Output of a DFT surrogate (not simulated directly).

Calculations on monoclinic CeTh₃Fe₂Te₂O₉ (space group Pm) with ML-r2SCAN yield a formation energy of -2.93 eV per atom.
With ML-r2SCAN, we obtain for BaMgNI (space group R3m) a formation energy of -1.06 eV per atom.